README: all listed values are machine-learned estimates of what the stated method would give and should not be cited as calculations or measurements. Some random noise has been added.

The ML-predicted r2SCAN meta-GGA number for the bulk-to-interface segregation energy of interstitial carbon at an interface site in the YRh5 (relaxed from COD 1523668)/Si(110) stack (remark: an idealized interface) is -1.9 eV.
The ML-predicted HSE06 hybrid DFT functional places the pairing energy (isolated defects minus complex) for neutral defects for the vacancy–Ni complex (v_{Zn}–Ni_{i}) in ZnTe at about 3.23 eV.
Modelling substitutional carbon on the Mo site directly beside one barium atom in place of a host Mo atom in single-layer MoS2 with ML-predicted HSE06 hybrid DFT, one finds that the defect-pair binding energy (all species neutral, positive for attraction) is 2.01 eV.
The entry for Na(110) deposited over hydrogen at 3.0 atoms per nm² on ZrO2(111) (baddeleyite structure) (remark: not checked against measurements) records the ML-predicted r2SCAN meta-GGA impurity-modified work of separation as 0.6 J/m2.
